Surrogate-model predictions

[ML-predicted HSE06] AlN, Ag replacing Al adjacent to Zr replacing Al (remark: shallow levels aren't counted): acceptor ionization energy (0/−) = 1.71 eV
[estimated HSE06] rhombohedral perovskite AlLaO3, interstitial K atom adjacent to an interstitial vanadium atom: E_b for (K_i–vanadium_i)^5+ formed from K_i^+ + vanadium_i^4+ (> 0 is attractive) = -0.41 eV
[ML-estimated HSE06] LiTaO3 [R3c], As migration by the interstitial mechanism, rhombohedral, charge +1: migration barrier = 0.99 eV
[ML-predicted HSE06] monoclinic ZrO2 [P21/c], Hf on Zr's site next to W on Zr's site: E_b for neutral defects (> 0 is attractive) = 0.02 eV